Estimated by a model fitted to DFT

The S_O-V_In pair in bixbyite In2O3 was studied in ML-predicted HSE06 (remark: shallow levels aren't counted), where its +3/+2 charge-state transition energy above the VBM equals 1.68 eV.

Within surrogate HSE06, the La_Zr-Ta_Zr pair in HfZrO4 in Pc (an ordered alloy) (remark: shallow levels aren't counted) is found to have a location of ε(-2/-4) above the valence band edge of 5.31 eV.